A fitted model's guesses for possibly hypothetical materials

We ran ML-r²SCAN on trigonal O2 Sc1 Se1 Y1 [P3m1, no. 156] and found that its electron band mass is 0.84 m_0.